According to ML-r2SCAN with HSE06 band edges, Mg on Li's site in Li2O in Fm-3m (in the growth that favours it most) (remark: further charges may be stable) has a formation energy at the VBM for charge state +1 of -3.11 eV.

According to ML-r²SCAN, a neutral V_In center in In3SnO6 (indium tin oxide) in Ia-3, #206 (In-rich) has a formation energy of the unrelaxed defect of 2.61 eV.

According to ML-r2SCAN+U, InTi2OTe2 in P4/mmm, #123 (remark: probably metallic, and in good metals electrons carry most of the heat) has a minimal lattice thermal conductivity (k_min) of 0.532 W m-1 K-1.

At the ML-r²SCAN level, SrCa7Mg8Ga16 in Pnma shows an unscreened Drude plasma energy of 2.54 eV.

According to ML-r2SCAN+rVV10, Y2GeSi in Cmcm has a Fermi-level density of states of 0.453 per eV per atom.

According to ML-r2SCAN shifted to the HSE06 gap, Na2PtTeO6 in C2/m, #12 has an Abbe value of 24.6.

According to ML-r²SCAN, MgZrTi4Si4 in P4/nmm has a lowest plasma frequency ωp of 1.74 eV.

According to ML-r²SCAN, intermetallic ScRuMn3 in Pm-3m, #221 has an interband part of Im ε(ω) at a photon energy of 3 eV of 16.8.